Surrogate-model predictions

We ran ML-predicted HSE06 on O replacing a Se atom paired with a Ta_W substitution in 2H-WSe2 and found that its equilibrium binding energy at the valence band's top is 0.34 eV.